Machine-learning estimates, not calculations

crystal; space group; case; functional; result
HfSiO4; I41/amd; In on Hf's site next to Mn on Si's site; estimated HSE06; reaction energy gain for In_Hf(-1) + Mn_Si(-3) → In_Hf–Mn_Si(-4) -0.86 eV
monoclinic HfO2; P21/c; Be in place of one Hf atom paired with C substituting for O; ML-HSE06; defect-pair binding energy for Be_Hf(-2) + C_O(+2) → Be_Hf–C_O(0) 3.34 eV
diamond cubic Si; -; interstitial O next to interstitial O; ML-estimated HSE06; binding energy in the neutral charge state 0.64 eV
wurtzite AlN; P63mc; C_N substitutional defect adjacent to the W-on-Al substitution; surrogate HSE06; binding energy (positive if they attract) (C_N(-1) + W_Al(-1) → C_N–W_Al(-2)) -0.11 eV
wurtzite GaN; -; Se in place of one N atom beside Ca at a Ga site; ML-predicted HSE06; fixed-charge binding energy (q = 0) 0.4 eV
zinc-blende ZnTe; -; N interstitial adjacent to an interstitial Li atom; ML-predicted HSE06; binding energy with the Fermi level at the valence band's top 0.19 eV
rhombohedral LaAlO3; -; one Be atom in an interstitial position immediately neighbouring one N atom in place of a host O atom; ML-predicted HSE06; charge-conserving binding energy for N_O(-1) + Be_i(0) → N_O–Be_i(-1) 0.38 eV
rutile SnO2; -; complex of Ge at a Sn site and a Cl atom at an interstitial site; estimated HSE06; neutral binding energy 0.34 eV
hexagonal La2O3; P-3m1; copper substituting for lanthanum beside substitutional carbon on the lanthanum sublattice; ML-HSE06; binding energy associated with C_La(+2) + Cu_La(+1) → C_La–Cu_La(+3) 0.97 eV
beta-Si3N4; P63/m; complex of substitutional As on the N sublattice and Ta substituting for Si; ML-HSE06; fixed-charge binding energy for As_N(0) + Ta_Si(+1) → As_N–Ta_Si(+1) 0.33 eV
Hf0.5Zr0.5O2 in hafnia's polar orthorhombic form, with Hf and Zr in alternate (001) planes; -; one Li atom in an interstitial position as a nearest neighbour of Si on the O sublattice; ML-estimated HSE06; binding energy (positive if they attract) (Fermi level at mid-gap) 0.05 eV
alpha-Al2O3; -; substitutional P on the Al site and an interstitial F atom side by side; estimated HSE06; charge-conserving binding energy for P_Al(0) + F_i(-1) → P_Al–F_i(-1) 0.7 eV
zinc-blende BN; -; C_N-Sr_B pair; ML-HSE06; reaction energy gain for C_N(-1) + Sr_B(0) → C_N–Sr_B(-1) 0.44 eV
zinc-blende GaP; -; Mn interstitial beside Cd at a Ga site; ML-HSE06; pair binding energy at total charge +1 1.02 eV
4H-SiC; P63mc; Sc_Si-H_i complex; ML-HSE06; binding energy for Sc_Si(-1) + H_i(+1) → Sc_Si–H_i(0) 1.69 eV
zinc-blende CdTe; F-43m; substitutional Mn on the Cd site paired with one Na atom in an interstitial position at nearest-neighbour distance; estimated HSE06; binding energy (positive if they attract) (Fermi level at mid-gap) 0.12 eV
2H-WS2; P63/mmc; complex of Ta replacing a W atom and Ti replacing a W atom; ML-estimated HSE06; pair binding energy (Ta_W(-1) + Ti_W(0) → Ta_W–Ti_W(-1)) -0.05 eV
In0.5Ga0.5As, with In and Ga in alternate (001) planes (the real alloy is mostly random); -; Nb atom occupying an In site next to Si on the In site; ML-predicted HSE06; binding energy for Nb_In(+2) + Si_In(+1) → Nb_In–Si_In(+3) -0.51 eV
crystalline InGaZnO4, with Ga and Zn ordered in rows; -; Lu_In-Nb_In pair; estimated HSE06; complex binding energy with E_F at mid-gap 0.16 eV
tetragonal SrTiO3; I4/mcm; 1NN complex of substitutional Sn on the Ti site with Cu substituting for Ti; ML-predicted HSE06; binding energy (attraction positive) for Cu_Ti(-1) + Sn_Ti(0) → Cu_Ti–Sn_Ti(-1) 0.02 eV
diamond (C); -; interstitial Ni atom with the C_i defect as its nearest neighbour; surrogate HSE06; binding energy (positive if they attract) (C_i(-1) + Ni_i(-1) → C_i–Ni_i(-2)) 2.98 eV
zinc-blende InP; -; Mg_In-Si_P complex; estimated HSE06; binding energy of the complex formed via Mg_In(-1) + Si_P(-1) → Mg_In–Si_P(-2) -0.53 eV
β-Ga2O3; -; Al substituting for Ga adjacent to As at a site normally held by Ga; ML-predicted HSE06; binding energy (positive if they attract) (between neutral defects) 0 eV
2H-MoS2; P63/mmc; nearest-neighbour pair of an interstitial Mn atom and interstitial Cl; surrogate HSE06; energy lowering upon pairing, Cl_i(-1) + Mn_i(+1) → Cl_i–Mn_i(0) 1.04 eV